Approximate values from a learned model for real and hypothetical materials (not first-principles results)

According to ML-r²SCAN, intermetallic CaPrRhIr (space group I4/mmm) has a unscreened plasma energy of free electrons of 5.02 eV.

According to ML-r²SCAN, IrN12Cl12 (space group C2/c) has a distance to the next valence band of 0.017 eV.

At the ML-r²SCAN level, Al5P3Se2S (space group Pmm2) shows a vibrational free energy (50 K) of 50.9 meV/atom.

At the ML-r²SCAN level, strontium scandium chromium antimonide (Sr2ScCrSb10) (space group P4mm) shows a sunlight absorbed by an opaque piece of 39.4 %.

At the ML-r2SCAN+rVV10 level, intermetallic GaInBi2 (space group P4/mmm) shows a permittivity at 633 nm (ε1) of -24.5.

At the ML-r2SCAN+rVV10 with HSE06 band edges level, Se vacancy in VGaSiAs2Se7 (space group P-1) (remark: further charges may be stable) shows a transition level below conduction band (0/-1) of 0.44 eV.

At the ML-r²SCAN level, intermetallic Zr3WOs3 (space group R-3) shows a vibrational free energy (600 K) of -164 meV/atom.

At the ML-HSE06 level, a (010)-oriented surface of lead erbium fluoride (Pb2ErF7) (space group P21/c) (from the bulk band edges) (remark: 4f levels left out) shows an electron affinity of 1.86 eV.